Surrogate-model predictions

R-3m RbSmS2(10-14) on I-42d CuBSe2(110) was studied in ML-predicted r2SCAN+rVV10, where its work of separation equals 0.4 J/m².
Pm-3m Ni3Si(100) on Fd-3m Si(100) was studied in ML-predicted r2SCAN+rVV10 (remark: this method failed a lab check: work of separation), where its work of separation equals 3.9 J/m².
cubic CdO (100) covered by orthorhombic V2C (111) was studied in ML-predicted r2SCAN+rVV10 (remark: this method failed a lab check: work of separation), where its work of separation equals 2.9 J/m².
Within ML-predicted r2SCAN+rVV10, cubic V3Ge (100) covered by trigonal Ti2O (0001) is found to have a work of separation of 4.4 J/m².
Within ML-predicted r2SCAN+rVV10, trigonal CaI2 (0001) covered by orthorhombic NbB (001) (remark: this method failed a lab check: work of separation) is found to have a work of separation of 0.3 J/m².
Within ML-predicted r2SCAN+rVV10, cubic Mo (110) covered by cubic YPt2 (110) is found to have a work of separation of 4.1 J/m².
Within ML-predicted r2SCAN+rVV10, tetragonal Cu2HgGeS4 (110) covered by tetragonal ZrH2 (101) (remark: this method failed a lab check: work of separation) is found to have a work of separation of 1.4 J/m².
P-3m1 Sc2C(01-11) on P63/mmc WSe2(0001) was studied in ML-predicted r2SCAN+rVV10 (remark: this method failed a lab check: work of separation), where its work of separation equals 0.8 J/m².
tetragonal HfH2 (101) covered by cubic NdSe (100) was studied in ML-predicted r2SCAN+rVV10, where its work of separation equals 1.2 J/m².
orthorhombic W2C (010) covered by cubic YbIn (111) was studied in ML-predicted r2SCAN+rVV10, where its work of separation equals 3.3 J/m².
Within ML-predicted r2SCAN+rVV10, P6/mmm YGa2(10-11) on I41/amd ThCl4(101) (remark: this method failed a lab check: work of separation) is found to have a work of separation of 0.6 J/m².
Within ML-predicted r2SCAN+rVV10, R-3m HgIn(10-14) on Cmc21 MoP2(111) is found to have a work of separation of 1.5 J/m².
Pnma GdAlO3(110) on R-3m GaGeTe(0001) was studied in ML-predicted r2SCAN+rVV10, where its work of separation equals 0.3 J/m².
Within ML-predicted r2SCAN+rVV10, Fm-3m Au(100) on P63/mmc Cd(0001) is found to have a work of separation of 2 J/m².
cubic LiI (100) covered by cubic Au (111) was studied in ML-predicted r2SCAN+rVV10 (remark: this method failed a lab check: work of separation), where its work of separation equals 0.5 J/m².
I4/mmm In(101) on Pbam Ti9Se2(010) was studied in ML-predicted r2SCAN+rVV10, where its work of separation equals 1.7 J/m².
monoclinic TiS3 (10-1) covered by rhombohedral SrNiF6 (10-10) was studied in ML-predicted r2SCAN+rVV10, where its work of separation equals 0.4 J/m².
Within ML-predicted r2SCAN+rVV10, Fm-3m CaS(100) on P-3m1 Nd2O2S(0001) is found to have a work of separation of 0.6 J/m².
cubic CaF2 (110) covered by rhombohedral Bi (0001) was studied in ML-predicted r2SCAN+rVV10 (remark: this method failed a lab check: work of separation), where its work of separation equals 0.3 J/m².
tetragonal Pd4Se (001) covered by trigonal Sb2Te (0001) was studied in ML-predicted r2SCAN+rVV10, where its work of separation equals 2.2 J/m².
Within ML-predicted r2SCAN+rVV10, cubic ThRh3 (100) covered by tetragonal TaO2 (100) is found to have a work of separation of 2.1 J/m².
Within ML-predicted r2SCAN+rVV10, orthorhombic ZrGe2 (010) covered by tetragonal Pt2Si (100) is found to have a work of separation of 3.1 J/m².
Within ML-predicted r2SCAN+rVV10, monoclinic ZrMo2O8 (20-1) covered by hexagonal WC (11-20) (remark: this method failed a lab check: work of separation) is found to have a work of separation of 2.1 J/m².
Pm-3m ScPt(110) on Fm-3m Co2FeAl(110) was studied in ML-predicted r2SCAN+rVV10, where its work of separation equals 3.5 J/m².